Machine-learning estimates, not calculations

CsCl-type TiTc(100) grown on rhombohedral Ni3C(10-14) | estimated r²SCAN+rVV10 | work per unit area to separate the interface into two free surfaces 4.51 J/m2